non-crystalline Ti16.6Hf14.2Lu3O66.2 | ML-r²SCAN with HSE06's shift (remark: a learned potential made the glass; this method failed a lab check) | estimated E_g (Tauc): 4.21 eV
amorphous Al53Se47 oxide | ML-r²SCAN with HSE06's shift (remark: a learned potential made the glass; this method failed a lab check) | estimated E_g (Tauc): 4.80 eV
amorphous Zr69Ni31 oxide | ML-r²SCAN with HSE06's shift (remark: a learned potential made the glass; this method failed a lab check) | estimated E_g (Tauc): 4.71 eV
non-crystalline Si23.3Hf10O66.7 | ML-r²SCAN with HSE06's shift (remark: a learned potential made the glass; this method failed a lab check) | estimated E_g (Tauc): 6.27 eV
non-crystalline Hf28.3Si5O66.7 | ML-r²SCAN with HSE06's shift (remark: a learned potential made the glass; this method failed a lab check) | estimated E_g (Tauc): 5.61 eV
non-crystalline SiTe (atomic ratio Si:Te = 43:57) | ML-r²SCAN with HSE06's shift (remark: a learned potential made the glass; this method failed a lab check) | estimated E_g (Tauc): 1.19 eV
non-crystalline Ti16.8La8.4W7.1O67.6 | ML-r²SCAN with HSE06's shift (remark: a learned potential made the glass; this method failed a lab check) | estimated E_g (Tauc): 4.15 eV
non-crystalline GeSbS (atomic ratio Ge:Sb:S = 28:7:65) | ML-r²SCAN with HSE06's shift (remark: a learned potential made the glass; this method failed a lab check) | estimated E_g (Tauc): 2.30 eV